Predictions of a model fitted to DFT for known or invented materials (not first-principles results)

compound	symmetry	case	theory	remark	result
Ca4AsNS	I4mm, No. 107	at a temperature of 300 K	ML-r²SCAN	-	isotopically pure lattice thermal conductivity 2.19 W/(m K)
amorphous Ge51Te24S25	-	-	ML-r2SCAN with HSE06's shift	a learned potential made the glass; this method failed a lab check	estimated Tauc gap 0.51 eV